Estimated by a model fitted to DFT

Calculations on tetragonal Ta2Si (101)/α-Al (111) with ML-estimated r2SCAN+rVV10 yield a W_sep of 3.53 J m⁻².
Calculations on α-Pt2Si (112)/orthorhombic Ca2SiO4 (100) with ML-estimated r2SCAN+rVV10 (remark: this method failed a lab check: work of separation) yield a W_sep of 0.89 J m⁻².
Calculations on I4/mmm Pt2Si(100) on P63/mmc Mg(10-11) with ML-estimated r2SCAN+rVV10 yield a W_sep of 2.83 J m⁻².
With ML-estimated r2SCAN+rVV10, we obtain for Pb(111) on LaInO3(001) (orthorhombic perovskite structure) (remark: this method failed a lab check: a work of adhesion's change between two substrates) a W_sep of 0.73 J m⁻².
With ML-estimated r2SCAN+rVV10, we obtain for K-terminated KMgF3 (001) (cubic perovskite structure) covered by Mg (0001) (remark: this method failed a lab check: a work of adhesion's change between two substrates) a W_sep of 0.24 J m⁻².
Calculations on orthorhombic Fe3Al2Si4 (010)/β-PbF2 (111) with ML-estimated r2SCAN+rVV10 (remark: this method failed a lab check: work of separation) yield a W_sep of 1.41 J m⁻².
With ML-estimated r2SCAN+rVV10, we obtain for C40 TaGe2 (10-10)/tetragonal InGaP2 (112) [zincblende (110)] (remark: this method failed a lab check: work of separation) a W_sep of 1.61 J m⁻².
With ML-estimated r2SCAN+rVV10, we obtain for perovskite Ti3AlN (100)/α-Th (111) a W_sep of 2.48 J m⁻².